Predictions of a model fitted to DFT (not first-principles results).

ML-r2SCAN+rVV10 predicts that ordered Mg$_{0.5}$Cd$_{0.5}$Se (#31) (remark: without LO-TO splitting) has a highest-frequency Γ mode without LO–TO splitting of 297 cm-1. ML-r2SCAN+rVV10 gives Ga1 Ge1 Hg1 (#11) (remark: without LO-TO splitting) a highest-frequency Γ mode without LO–TO splitting of 230 cm-1. ML-r2SCAN+U gives Cd1 Cl6 Ni1 Zn1 (#163) (remark: without LO-TO splitting) a highest-frequency Γ mode without LO–TO splitting of 296 cm-1. ML-r2SCAN+rVV10 gives In2 Se2 Te3 (#12) (remark: without LO-TO splitting) a highest-frequency Γ mode without LO–TO splitting of 225 cm-1. ML-r2SCANh predicts that O9 S9 Sn5 Ti4 (#107) (remark: without LO-TO splitting) has a highest-frequency Γ mode without LO–TO splitting of 740 cm-1. ML-r²SCAN predicts that Ge1 Rh1 (#62) (remark: without LO-TO splitting) has a highest-frequency Γ mode without LO–TO splitting of 262 cm-1. ML-r²SCAN predicts that O8 Sb2 Sr3 (#15) (remark: without LO-TO splitting) has a highest-frequency Γ mode without LO–TO splitting of 715 cm-1. ML-r2SCAN+U gives I6 Mn1 Nb1 (#148) (remark: without LO-TO splitting) a highest-frequency Γ mode without LO–TO splitting of 199 cm-1. ML-r²SCAN gives Al8 Ba1 Ge7 Mg1 (#4) (remark: without LO-TO splitting) a highest-frequency Γ mode without LO–TO splitting of 362 cm-1. ML-r²SCAN gives H4 N1 Ni3 O11 V3 (#1) (remark: without LO-TO splitting) a highest-frequency Γ mode without LO–TO splitting of 3561 cm-1. ML-r2SCAN+U predicts that Ti3Ni3GeMo2O17 (P-1) (remark: without LO-TO splitting) has a highest-frequency Γ mode without LO–TO splitting of 896 cm-1. ML-HSE predicts that Al3 Lu1 O6 (#194) (remark: without LO-TO splitting) has a highest-frequency Γ mode without LO–TO splitting of 892 cm-1.